Q: What does ML-r²SCAN+rVV10 with HSE06 band edges give for SnTe(100) [Fm3̄m] contacted by PtSn(101̄1) [P6₃/mmc], coincidence cell 2 (remark: this method failed a lab check)?
A: The Schottky barrier height for electrons is 0.40 eV.

Q: What does ML-r2SCAN meta-GGA give for the (331) surface of NbOsBe2 (Fm-3m)?
A: The specific surface energy is 2.20 J m-2.

Task: estimate the ML-HSE06+SOC result for InAs/Hg0.25Zn0.75Te on GaSb(110) (remark: this method failed a lab check).
Answer: valence band lineup (first layer measured from the second layer) -0.12 eV

Q: What does ML-r2SCAN meta-GGA give for a largely disordered HfTa electrode on a-SiO₂ (remark: a learned potential made the glass)?
A: The unrelaxed work of adhesion is 3.49 J m-2.